Approximate values: calculated results with some random noise added.

With exchange and correlation described by approximate r²SCAN, the migration barrier in all three dimensions for W migration by the vacancy mechanism in Ta (Im-3m, bcc, on Ta's site, paired with a vacancy of Ta) is 1.59 eV.
For O migration by the interstitial mechanism in Ti (P63/mmc, hcp), approximate r²SCAN gives the migration barrier in all three dimensions as 1.85 eV.
Within the approximate HSE approximation, the migration energy in the (0 0 1) plane for Mn_{i} diffusion in rhombohedral LiTaO3 (3+ charge state, unpaired electrons: 4) takes the value 1.95 eV.
[approximate r²SCAN] The migration barrier in all three dimensions for Sn_{i} diffusion in MgO (2+ charge state) is about 1.94 eV.
We report the approximate r²SCAN migration energy along [1 1 0] for B_{i} diffusion in C54 TiSi2 as 1.58 eV.
The approximate HSE migration barrier in all three dimensions for Hf_{i} diffusion in zinc blende BN (4+ charge state) is about 3.78 eV.
What does approximate HSE give for the migration barrier in all three dimensions of Ag_{i} diffusion in ordered zinc blende Si0.5Ge0.5 (1+ charge state)? about 0.63 eV.
For a system consisting of Si_{i} diffusion in AlAs (neutral charge state) (remark: At the highest saddle the closed shell isn't the lowest electronic state; If the spin changes on the way, to 2 unpaired electrons, the barrier in r2SCAN could be as low as 0.52 eV), the approximate r²SCAN migration barrier in all three dimensions is about 0.69 eV.
The value we adopt for the approximate r²SCAN migration barrier in all three dimensions of In_{i} diffusion in CdTe (1+ charge state) is about 0.53 eV.
The value we adopt for the approximate r²SCAN migration barrier in all three dimensions of N_{i} diffusion in ZnSe (neutral charge state, unpaired electrons: 1) is 1.2 eV.
In approximate r²SCAN, the migration barrier in all three dimensions associated with vanadium migration by the interstitial mechanism in ZnTe (F-43m, zinc-blende, charge 0, unpaired electrons: 3) (remark: The search reached its limit of time before it had tried every likely hop, so a lower path is likelier than usual; In r2SCAN, at the highest saddle, a mostly filled level lies 0.31 eV above the host's conduction edge, so with that method's gap the defect may not hold this charge there; If the spin changes on the way, to 5 unpaired electrons, the barrier in r2SCAN could be as low as 0.73 eV; If the spin changes on the way, to 5 unpaired electrons, the barrier in HSE06 could be as low as 0.82 eV) is 0.65 eV.
Within approximate r²SCAN, the migration barrier in all three dimensions for S migration by the interstitial mechanism in SiGe (F-43m, ordered zinc-blende, charge 0) (remark: The program warned of excitonic_instability at the lowest form or on the highest hop, so an electronic state may not be the lowest; At the highest saddle the closed shell isn't the lowest electronic state) comes to 1.1 eV.
Applied to B_{i} diffusion in ZnTe (1+ charge state), approximate HSE gives the migration barrier in all three dimensions as about 1.11 eV.
